{"formula": "ZnMnIn4O8", "sg": "F-43m", "xc": "ML-r2SCAN+U and HSE06", "ωLO,max [cm⁻¹]": 595}
{"formula": "Sb₅As₅O₄", "sg": "Pnma, #62", "xc": "ML-r2SCAN+rVV10", "Young's modulus E [GPa]": 35.1}
{"formula": "MoO₃·H₂O", "sg": "P1, #1", "xc": "ML-r2SCAN", "vibrational free energy at 298 K [meV per atom]": 120}
{"formula": "CsPdPaS₃", "sg": "Cmcm, #63", "xc": "ML-r2SCAN shifted to the HSE06 gap", "double refraction at long wavelengths": 0.57}
{"formula": "Mg₂CdO₃", "sg": "P-3m1, #164", "case": "300 K", "xc": "ML-r2SCAN", "c-axis lattice thermal conductivity [W/mK]": 7.9}
{"formula": "V₂F", "sg": "I4₁/amd, #141", "xc": "ML-r2SCAN", "ratio of absorption cross-section to particle volume for a small sphere suspended in water at wavelengths of 400 to 700 nm [μm²/μm³]": 13.6}
{"formula": "CeV₂Si₂", "sg": "I4/mmm, #139", "xc": "ML-r2SCAN", "real part of the dielectric constant at a wavelength of 633 nm": 3.4}
{"formula": "CuAlGa", "sg": "F-43m, #216", "xc": "ML-r2SCAN", "ρ [g/cm³]": 5.64}
{"formula": "Al₂₃B₅₀", "sg": "Cmmm, #65", "xc": "ML-r2SCAN", "universal elastic anisotropy index": 0.95}
{"formula": "YAgCdF₆", "sg": "P-1, #2", "xc": "ML-r2SCAN+rVV10", "ρ [g/cm³]": 5.35}
{"formula": "Y₂Mg₅Sc₄Sb", "sg": "C2/m, #12", "xc": "ML-r2SCAN+rVV10", "ε2 at 0.5 eV excluding the intraband (Drude) term": 67}
{"formula": "La₄NbBi₂MoO₆", "sg": "Pbam, #55", "xc": "ML-r2SCAN", "real part of the dielectric constant at a wavelength of 633 nm": 9.2}
{"formula": "Pd₈In₂Te", "sg": "P4/mmm, #123", "xc": "ML-r2SCAN", "absorptance averaged over the solar spectrum in the opaque limit [%]": 33.5}
{"formula": "Rh₂GeCoIr₂Al₂", "sg": "P-4m2, #115", "xc": "ML-r2SCAN", "Debye temperature TD [K]": 425}
{"formula": "KYSiSe₄", "sg": "P3m1, #156", "xc": "ML-r2SCAN+rVV10", "isochoric specific heat capacity (298 K) [J/(g K)]": 0.347}
{"formula": "Mn₄InAlC₂", "sg": "P-6m2, #187", "xc": "ML-r2SCAN", "net magnetization [T]": 0.006}